Estimates from a network trained on simulations for possibly hypothetical materials.

Within ML-HSE06, C6H10 (P-1) is found to have an estimated E_gap of 5.38 eV.
NaSbO3/Na0.5Ag0.5TaO3 on KNbO3(001) was studied in an ML model of a dielectric-dependent hybrid + spin-orbit coupling (remark: this method failed a lab check), where its valence-band offset (NaSbO3 minus Na0.5Ag0.5TaO3) equals -0.91 eV.
Within ML-HSE06, the niobium indium antimonide NbInSb (C2/m) is found to have an estimated E_gap of 0.00 eV.
Within ML-r2SCAN, Eu3Li2Sn9 intermetallic (Immm) is found to have a B0 of 41.8 GPa.